Rough figures, taken from calculations and perturbed at random.

According to approximate DFT (r2SCAN), the ΔE_seg (deepest site) for silver containing dissolved germanium at 700 kelvin equals -0.45 eV.
Result for gold containing dissolved indium at 550 kelvin, approximate DFT (r2SCAN) level, ΔE_seg (deepest site): -0.52 eV.
Note that the approximate DFT (r2SCAN) ΔE_seg (deepest site) for O in Ag at 850 K is -0.91 eV.
For copper containing dissolved niobium at 500 kelvin, we find the approximate DFT (r2SCAN) ΔE_seg (deepest site) to be about -0.91 eV.
When Fe in Ni at 600 K is treated with approximate DFT (r2SCAN), the ΔE_seg (deepest site) is about 0.0 eV.
